# A fitted model's guesses for possibly hypothetical materials (not first-principles results)

1. Ba₂RuPd₂ [Immm]: ML-r2SCAN elastic constant (C11) 109 GPa
2. TiGa₃/GaN(10-10) metal-semiconductor junction: ML-r²SCAN with HSE06 band edges (remark: this method failed a lab check) hole barrier 2.59 eV